Surrogate-model predictions

tetragonal MoSi2(001)/orthorhombic LaRh(010) junction | ML-r2SCAN+rVV10 | work per unit area to separate the interface into two free surfaces 2.59 J/m^2
orthorhombic V3B4(001)/cubic V3Si(100) junction | ML-r2SCAN+rVV10 | work per unit area to separate the interface into two free surfaces 5.03 J/m^2